Task: estimate the ML-r2SCAN result for a-Si0.51Mg0.21La0.19Al0.09O1.65 (remark: a learned potential made the glass).
Answer: estimated band gap Eg including band-tail states 4.41 eV

Q: What does ML-r2SCAN give for amorphous Sb93Al7 oxide (remark: a learned potential made the glass)?
A: The estimated band gap Eg including band-tail states is 2.38 eV.

Q: What does ML-r2SCAN give for a-Ta0.55Y0.23Al0.14Ti0.08OxNy (N/(N+O) = 0.34) (remark: a learned potential made the glass)?
A: The formation energy is -2.40 eV per atom.

Task: estimate the ML-r²SCAN and r²SCAN+rVV10 result for AsSF (P21/m).
Answer: high-frequency dielectric constant 4.36

Task: estimate the ML-r²SCAN with HSE06 band edges result for fluorine substituting for oxygen in Sr2MgWO6 (I4/m) (growth conditions most conducive to defect formation) (remark: further charges may be stable).
Answer: defect formation energy at mid-gap -0.57 eV

Q: What does ML-r2SCAN give for Mn2Sn9Ga (P4/mmm)?
A: The plasma frequency ωp is 4.62 eV.

Q: What does ML-HSE06 give for SrAl2O4 (C2)?
A: The estimated bandgap is 5.87 eV.

Q: What does ML-r²SCAN on a learned potential's paths give for Na migration by the vacancy mechanism in Na4TaNb3O12 (R3) (charge: 1, path: the easiest)?
A: The Em is 1.08 eV.

Q: What does ML-HSE06 give for magnesium substituting for gallium in GaAlSb2 (I-42d) (remark: further charges may be stable)?
A: The trap level Et − Ev (0/1-) is 0.01 eV.

Task: estimate the ML-r2SCAN result for a-Si0.54Sr0.26Al0.2O1.64 (remark: a learned potential made the glass).
Answer: formation energy -3.10 eV per atom

Task: estimate the ML-r2SCAN result for a SrYAg8Pd2(100) slab (P4mm).
Answer: E_vac − EF 3.77 eV

Q: What does ML-r2SCAN give for the Nb3Mo/a-Al2O3 interface (remark: a learned potential made the glass)?
A: The work per unit area to separate the interface without relaxation is 2.71 J/m2.

Task: estimate the ML-r²SCAN with HSE06 band edges result for a Nb3Ir contact to AlGaN2 (0001) (remark: this method failed a lab check).
Answer: Ec − EF at the interface 1.17 eV

Q: What does ML-r²SCAN with HSE06 band edges give for a vacancy on the sulfur sublattice in YAg2BiS4 (P2/m) (remark: further charges may be stable)?
A: The trap level Et − Ev (0/1-) is 1.20 eV.

Task: estimate the ML-r²SCAN+rVV10 result for a-Si0.54Zr0.25Al0.21OxNy (N/(N+O) = 0.12) (remark: a learned potential made the glass).
Answer: density ρ 3.30 g/cm^3

Q: What does ML-r²SCAN+U give for a RbCr(SeO3)2(100) slab (Pna2_1) (from the bulk band edges)?
A: The ionization potential is 6.40 eV.

Q: What does ML-r2SCAN give for Be3Pt on amorphous Al2O3 with 4.5 O/nm² between them (remark: a learned potential made the glass; this method failed a lab check)?
A: The effective work function (EWF) is 3.98 eV.

Task: estimate the ML-r²SCAN with HSE06's shift result for amorphous Ta51Pb49 oxide (remark: a learned potential made the glass; this method failed a lab check).
Answer: estimated Tauc optical gap 3.91 eV

Task: estimate the ML-HSE06 result for CsPdPS4 (P42/mnm).
Answer: estimated bandgap 2.82 eV

Task: estimate the ML-r²SCAN+D3 result for a-Ge88Sc12 (remark: a learned potential made the glass).
Answer: formation energy -0.36 eV per atom

Q: What does ML-r²SCAN+rVV10 with HSE06 band edges give for a Ta5Ge3 (101) contact on Li2O (111), lattice match 2 (remark: this method failed a lab check)?
A: The Ec − EF at the interface is 2.78 eV.

Task: estimate the ML-r2SCAN result for molybdenum containing dissolved palladium at 700 kelvin.
Answer: intergranular segregation free energy -1.15 eV

Q: What does an ML model of a dielectric-dependent hybrid + SOC give for the Y0.5La0.5ScO3/LaSc0.5Al0.5O3 heterojunction, (001) orientation, at the in-plane lattice constant of YInO3 (remark: this method failed a lab check)?
A: The Ec(LaAl0.5Sc0.5O3) - Ec(La0.5Y0.5ScO3) is 0.00 eV.

Q: What does ML-r²SCAN+rVV10 with HSE06 band edges give for Fd-3m ZnAl2O4(110) on P63mc ZnS(0001)B [4H polytype], fit 2?
A: The Ev(ZnAl2O4) - Ev(ZnS) is -1.57 eV.